Within ML-DFT (r2SCAN), non-crystalline (Nb2O5)0.942(ZrO2)0.058 (remark: a learned potential made the glass) is found to have an ε_s of 24.5.
Within ML-DFT (r2SCAN), non-crystalline Sb68Se32 (remark: a learned potential made the glass) is found to have an ε_s of 41.5.
non-crystalline 27.4La2O3·43.3HfO2·21.7TiO2·7.6SiO2 was studied in ML-DFT (r2SCAN) (remark: a learned potential made the glass), where its ε_s equals 21.4.
non-crystalline 83TiO2·17La2O3 was studied in ML-DFT (r2SCAN) (remark: a learned potential made the glass), where its ε_s equals 28.2.
Within ML-DFT (r2SCAN), non-crystalline 67HfO2·33PbO (remark: a learned potential made the glass) is found to have an ε_s of 20.9.
amorphous Al56Zn28Si8La8 oxide was studied in ML-DFT (r2SCAN) (remark: a learned potential made the glass), where its ε_s equals 10.6.
Within ML-DFT (r2SCAN), amorphous Si57Al30Ni13 oxide (remark: a learned potential made the glass) is found to have an ε_s of 5.37.
Within ML-DFT (r2SCAN), amorphous Co76Si24 oxide (remark: a learned potential made the glass) is found to have an ε_s of 10.2.
Within ML-DFT (r2SCAN), non-crystalline Al0.91La0.09O0.704N0.531 (remark: a learned potential made the glass) is found to have an ε_s of 11.2.
Within ML-DFT (r2SCAN), non-crystalline Si0.52Ca0.22Al0.15B0.11O1.042N0.405 (remark: a learned potential made the glass) is found to have an ε_s of 7.8.
Within ML-DFT (r2SCAN), amorphous Ni73Si27 oxide (remark: a learned potential made the glass) is found to have an ε_s of 9.2.
Within ML-DFT (r2SCAN), non-crystalline 68.4HfO2·23.7La2O3·7.9Ta2O5 (remark: a learned potential made the glass) is found to have an ε_s of 21.4.
Within ML-DFT (r2SCAN), non-crystalline 38.3ZnO·38.3MgO·13Ga2O3·10.5In2O3 (remark: a learned potential made the glass) is found to have an ε_s of 12.1.
Within ML-DFT (r2SCAN), non-crystalline B0.74Si0.26O1.332N0.199 (remark: a learned potential made the glass) is found to have an ε_s of 3.79.
non-crystalline Fe47B27C12N14 (density 2.335 g/cm³) was studied in ML-DFT (r2SCAN) (remark: a learned potential made the glass), where its ε_s equals 13.9.
Within ML-DFT (r2SCAN), amorphous Si61Zr23Al16 oxide (remark: a learned potential made the glass) is found to have an ε_s of 6.72.
non-crystalline 34.3Ta2O5·57.1SnO2·8.6In2O3 was studied in ML-DFT (r2SCAN) (remark: a learned potential made the glass), where its ε_s equals 16.3.
non-crystalline (TiO2)0.864(Ta2O5)0.136 was studied in ML-DFT (r2SCAN) (remark: a learned potential made the glass), where its ε_s equals 27.9.
amorphous Ti70Ni15Bi15 oxide was studied in ML-DFT (r2SCAN) (remark: a learned potential made the glass), where its ε_s equals 29.8.
non-crystalline 65.2La2O3·26.1SiO2·8.7Ta2O5 was studied in ML-DFT (r2SCAN) (remark: a learned potential made the glass), where its ε_s equals 22.3.
non-crystalline Pt24Si76 (density 2.238 g/cm³) was studied in ML-DFT (r2SCAN) (remark: a learned potential made the glass), where its ε_s equals 16.6.
Within ML-DFT (r2SCAN), non-crystalline (In2O3)0.37(ZnO)0.342(SnO2)0.288 (remark: a learned potential made the glass) is found to have an ε_s of 15.5.
amorphous Si64Zr21B15 oxide was studied in ML-DFT (r2SCAN) (remark: a learned potential made the glass), where its ε_s equals 5.73.
Within ML-DFT (r2SCAN), non-crystalline (SnO2)0.407(ZnO)0.395(In2O3)0.198 (remark: a learned potential made the glass) is found to have an ε_s of 15.2.